Estimated by a model fitted to DFT

| formula | symmetry | system | functional | remark | result |
|---|---|---|---|---|---|
| wurtzite AlN | - | Re on Al's site next to a vacancy of N | estimated HSE06 | - | binding energy (positive if they attract) (Re_Al(-1) + v_N(0) → Re_Al–v_N(-1)) 2.77 eV |
| m-HfO2 | - | F replacing an O atom paired with a Co atom at an interstitial site | estimated HSE06 | - | binding energy (positive if they attract) (F_O(-1) + Co_i(-1) → F_O–Co_i(-2)) 0.86 eV |
| tetragonal rutile SnO2 | - | Se at a site normally held by O directly beside a single Sr atom replacing Sn | ML-predicted HSE06 | shallow levels aren't counted | transition level above valence band (+3/+2) 0.69 eV |
| wurtzite GaN | - | one Fe atom in an interstitial position in the first coordination shell of F occupying one N site | estimated HSE06 | - | binding energy associated with F_N(+2) + Fe_i(+2) → F_N–Fe_i(+4) -1.85 eV |
| 4H-SiC | - | Y occupying one Si site with substitutional C on the Si site as its nearest neighbour | ML-predicted HSE06 | - | binding energy (Fermi level at mid-gap) 0.46 eV |
| cubic Y2O3 | - | complex of substitutional selenium on the oxygen sublattice and zinc substituting for yttrium | ML-estimated HSE06 | - | binding energy (positive if they attract) (Se_O(+2) + Zn_Y(-1) → Se_O–Zn_Y(+1)) 2.23 eV |
| ZnTe | F-43m | Si migration by the vacancy mechanism, zinc-blende, on Zn's site, paired with a vacancy of Zn, charge 0 | ML-estimated HSE06 | - | energy barrier for diffusion (excluding formation) 1.92 eV |
| β-Ga2O3 | - | Li replacing a Ga atom next to a Sc atom occupying a Ga site | estimated HSE06 | - | binding energy of the +1 complex 0.16 eV |
| C | Fd-3m | interstitial K atom in the first coordination shell of the N_i defect | estimated HSE06 | - | association energy for K_i(+1) + N_i(-1) → K_i–N_i(0) 2.54 eV |
| zinc-blende ZnS | - | Ca on Zn's site next to a vacancy of S | ML-estimated HSE06 | - | binding energy (positive if they attract) (Ca_Zn(0) + v_S(+2) → Ca_Zn–v_S(+2)) 0.45 eV |
| bixbyite In2O3 | - | manganese at an indium site next to substitutional nitrogen on the oxygen sublattice | estimated HSE06 | - | binding energy of the complex formed via Mn_In(+1) + N_O(+2) → Mn_In–N_O(+3) 0.79 eV |
| silicon | - | Al_Si substitution next to substitutional Au on the Si sublattice | ML-estimated HSE06 | - | binding energy (positive if they attract) (Al_Si(-1) + Au_Si(+1) + h⁺ → Al_Si–Au_Si(+1)) 1.27 eV |
| quartz-type GeO2 | - | interstitial Ni atom paired with one F atom in place of a host O atom at nearest-neighbour distance | surrogate HSE06 | shallow levels aren't counted | +2/+1 thermodynamic level (from VBM) 1.51 eV |
| hexagonal La2O3 | - | Sr substituting for La adjacent to Se on the O sublattice | ML-predicted HSE06 | - | binding energy (attraction positive) for Se_O(+4) + Sr_La(-1) → Se_O–Sr_La(+3) 1.04 eV |
| CdTe | - | +2 state of Pt on interstitial sites, zinc-blende | ML-HSE06 | - | kinetic barrier to long-range diffusion 0.88 eV |
| BAs | F-43m | interstitial N diffusion, zinc-blende, charge 0 | estimated HSE06 | - | energy barrier for diffusion (excluding formation) 1.73 eV |